Approximate values: calculated results with some random noise added.

The approximate r2SCAN conduction band offset of GaAs with respect to Ge for the GaAs/Ge(110) interface is about 0.0 eV.
For the Si₀.₇₅Ge₀.₂₅/Si(001) interface (remark: the alloy is an ordered stand-in), approximate r2SCAN gives the conduction band offset of Si₀.₇₅Ge₀.₂₅ with respect to Si as -0.1 eV.
For reference, the approximate r2SCAN conduction band offset of Ge with respect to Si for the Ge/Si(001) heterojunction is about 0.31 eV.
Using approximate r2SCAN, we find that the conduction band offset of Si₀.₅Ge₀.₅ with respect to Si for the Si₀.₅Ge₀.₅/Si(111) interface (remark: the alloy is an ordered stand-in) is about 0.08 eV.
If approximate HSE06 is used for the interface of Ge on Si0.25Ge0.75(001) (remark: the alloy is an ordered stand-in), the resulting conduction band offset of Ge with respect to Si₀.₂₅Ge₀.₇₅ is about 0.05 eV.
Note that the approximate r2SCAN conduction band offset of In₀.₅Al₀.₅As with respect to InP for the In₀.₅Al₀.₅As-on-InP(001) heterointerface is 0.11 eV.
The approximate HSE06 value of the conduction band offset of In₀.₂₅Ga₀.₇₅N with respect to GaN for the In₀.₂₅Ga₀.₇₅N-on-GaN(0001) heterointerface is -0.5 eV.
In the case of the interface of GaAs on Ge(110), the conduction band offset of GaAs with respect to Ge from approximate r2SCAN is 0.03 eV.
In the case of the InAs-on-GaSb(001) heterointerface, the conduction band offset of InAs with respect to GaSb from approximate HSE06 is about -0.9 eV.
What does approximate r2SCAN give for the conduction band offset of Al₀.₂₅Ga₀.₇₅N with respect to GaN of the Al₀.₂₅Ga₀.₇₅N-on-GaN(0001) heterointerface? about 0.21 eV.
The approximate HSE06 value of the conduction band offset of Ge with respect to Si for the interface of Ge on Si(110) is about -0.10 eV.
Going by approximate HSE06, the conduction band offset of Ge with respect to Si for the Ge/Si(110) heterojunction should be about 0.0 eV.
